Ag3SiSb3 (R-3) / ML-r2SCAN+rVV10 / crystal binding energy relative to isolated atoms 3.08 eV/atom
CaGe(SO$_{4}$)$_{3}$ (R3c, No. 161) / ML-r2SCAN meta-GGA / crystal binding energy relative to isolated atoms 4.59 eV/atom
RbK2CdF5 (P2_12_12, no. 18) / ML-r2SCAN meta-GGA / crystal binding energy relative to isolated atoms 3.65 eV/atom
SrTa$_{2}$Ge$_{2}$C (P4/mmm, No. 123) / ML-r2SCAN meta-GGA / crystal binding energy relative to isolated atoms 6.05 eV/atom
LaCuIn$_{11}$ (C2/m, No. 12) / ML-r2SCAN meta-GGA / crystal binding energy relative to isolated atoms 2.75 eV/atom
YWSi (P63mc) / ML-r2SCAN meta-GGA / crystal binding energy relative to isolated atoms 5.96 eV/atom
RbK2Y3Pt12 (P-3m1, no. 164) / ML-r2SCAN meta-GGA / crystal binding energy relative to isolated atoms 5.35 eV/atom
Ti3CrC (P-4m2) / ML-r2SCAN meta-GGA / crystal binding energy relative to isolated atoms 5.39 eV/atom
SrCrCAs$_{2}$ (Cmcm, No. 63) / ML-r2SCAN meta-GGA / crystal binding energy relative to isolated atoms 4.15 eV/atom
MgPtGa$_{6}$ (C2/m, No. 12) / ML-r2SCAN meta-GGA / crystal binding energy relative to isolated atoms 3.24 eV/atom
Rh$_{3}$InAl$_{2}$ (P2$_{1}$/m, No. 11) / ML-r2SCAN meta-GGA / crystal binding energy relative to isolated atoms 5.20 eV/atom
K$_{3}$Ag$_{4}$F$_{8}$ (C2/m, No. 12) / ML-r2SCAN meta-GGA / crystal binding energy relative to isolated atoms 3.23 eV/atom